Estimates, from a fitted model

compound | ML-estimated band gap E_g [eV]
KSrAs0.6P0.4S4 = 3.0
RbGdTe2O6 = 3.6
cesium tin silver sulfide Cs2SnAg2S4 = 2.8
Cs2O0.15Pt0.85I6 = 1.1
MoS1.17Se0.83 = 1.7
Hf2SeO3 (P-3m1, #164) = 3.2
zinc iron gallium oxide ZnFe1.37Ga0.63O4 = 2.1
Al1.66Cu0.34Se2.5 = 2.7
rubidium erbium bromide Rb3ErBr6 = 5.3
Cs2AgBi0.9Sb0.1Br6 = 2.1
HgCuAgGeTe4 = 0.43
CsVPbO4 = 3.1
magnesium tin antimonide MgSnSb2 = 0.69
gadolinium scandium sulfide Gd3.67Sc0.33S6 = 2.2
AgPb4Br0.03Cl0.97O4 = 2.7
ReS0.94Ti0.06Se = 1.2